Surrogate-model predictions

Calculations on IrGe(001) [Pnma]/WSe2(0001) [P6_3/mmc] with ML-r2SCAN+rVV10 (remark: this method failed a lab check: work of separation) yield a work of separation of 0.5 J/m^2. With ML-r2SCAN+rVV10, we obtain for WB2(0001) [P6_3/mmc]/TiIr3(111) [Pm-3m] a work of separation of 6.01 J/m^2. With ML-r2SCAN+rVV10, we obtain for Pm-3m HfIr3(111) on Fm-3m SrCl2(111) (remark: this method failed a lab check: work of separation) a work of separation of 0.73 J/m^2. Calculations on P63/mcm Mn5Ge3(10-10) on Pa-3 PdAs2(110) with ML-r2SCAN+rVV10 yield a work of separation of 1.88 J/m^2. Calculations on ZrTe3(001) [P2_1/m]/RhTe(10-10) [P6_3/mmc] with ML-r2SCAN+rVV10 yield a work of separation of 0.39 J/m^2. With ML-r2SCAN+rVV10, we obtain for ScNbO4(110) [P2/c]/BeSe(110) [F-43m] a work of separation of 1.27 J/m^2. Calculations on ZrSi(010) [Cmcm]/Li(100) [Im-3m] with ML-r2SCAN+rVV10 yield a work of separation of 1.92 J/m^2. Calculations on WN(10-10) [P-6m2]/K2Te(111) [Fm-3m] with ML-r2SCAN+rVV10 (remark: this method failed a lab check: work of separation) yield a work of separation of 0.38 J/m^2. With ML-r2SCAN+rVV10, we obtain for MgCN2(01-12) [R-3m]/BaSe(100) [Fm-3m] a work of separation of 0.37 J/m^2. With ML-r2SCAN+rVV10, we obtain for I4/mcm Ta2Si(112) on Pnma IrSi(101) a work of separation of 4.14 J/m^2. With ML-r2SCAN+rVV10, we obtain for NiAs(10-10) [P6_3/mmc]/YSi2(11-20) [P6/mmm] a work of separation of 1.25 J/m^2. With ML-r2SCAN+rVV10, we obtain for RbErO2(0001) [R-3m]/CaPtF6(01-12) [R-3] a work of separation of 0.9 J/m^2.